# Output of a DFT surrogate for possibly hypothetical materials (not simulated directly)

Crystal, Symmetry, System, Functional, Remark, VBM depth below vacuum [eV]
Mg2HfTiO6, R3, "(11-20) surface, from the bulk band edges", ML-r²SCAN, -, 7.41
Ra8Ca8ZrSi7S32, P-1, "(010) surface, from the bulk band edges", ML-r2SCAN+rVV10, -, 4.99
distorted infinite-layer CaFeO2, -, "(110) facet, from the bulk band edges", ML-HSE06, -, 5.20
KHSO4, P21/c, "(001) surface, from the bulk band edges", ML-r²SCAN, -, 7.39
magnesium phosphate, C2/c, "(11-2) facet, from the bulk band edges", ML-r²SCAN, -, 7.72
SnNbF6, I4/m, "(001) facet, from the bulk band edges", ML-r²SCAN, -, 5.29
ordered ZnTe0.8S0.2, Imm2, "(100) facet, from the bulk band edges", ML-HSE06, -, 5.59
ordered W0.5Mo0.5Se2, P-3m1, "(0001) facet, from the bulk band edges", ML-HSE06, -, 5.25
Ca2FeTaO6, Fm-3m, "(100) facet, from the bulk band edges", ML-r2SCAN+U, -, 4.98
AgSmF4, I-4m2, "(110) facet, from the bulk band edges", ML-HSE06, 4f levels left out, 7.47
CaTc2S2, P3221, "(10-10) facet, from the bulk band edges", ML-r²SCAN, -, 3.60
BaPtSe3, P63mc, "(11-20) facet, from the bulk band edges", ML-HSE06, -, 5.35